# Values estimated by a neural network for real and hypothetical materials

Compound; Space group; Case; Method; Remark; Result
amorphous phosphorus silicon tin oxide (Si/(P+Si+Sn) = 0.33, Sn/(P+Si+Sn) = 0.28); -; -; ML-r2SCAN+rVV10; a learned potential made the glass; Young's modulus 64 GPa
orthorhombic Sr23GaSiSn3P19; Ima2; (110) face; ML-r2SCAN; -; valence band maximum below the vacuum level 3.26 eV